Estimated by a model fitted to DFT

monoclinic HfO2, N_O-Sc_Hf complex
functional: ML-estimated HSE06
fixed-charge binding energy (q = +5): 1.49 eV

3C-SiC, single O atom replacing C and a single Pt atom replacing Si on neighbouring sites
functional: ML-predicted HSE06
energy released by the reaction O_C(+1) + Pt_Si(-1) → O_C–Pt_Si(0): 3.22 eV